Within ML-r²SCAN+rVV10 with HSE06 band edges, the cubic RbF(100)/cubic LaP(100) heterojunction is found to have a valence offset (film less substrate) of -6.00 eV.

the hexagonal MoS2(0001)/tetragonal Zn3P2(100) heterojunction, fit 3 was studied in ML-r²SCAN+rVV10 with HSE06 band edges, where its valence offset (film less substrate) equals -0.63 eV.

the orthorhombic AlInN2(100) [wurtzite (11-20)]/cubic Si(110) heterojunction, fit 4 was studied in ML-r²SCAN+rVV10 with HSE06 band edges, where its valence offset (film less substrate) equals -1.49 eV.

Within ML-r²SCAN+rVV10 with HSE06 band edges, the rhombohedral PrAlO3(11-20)/trigonal GeO2(10-11) heterojunction (remark: 4f levels left out) is found to have a valence offset (film less substrate) of 1.62 eV.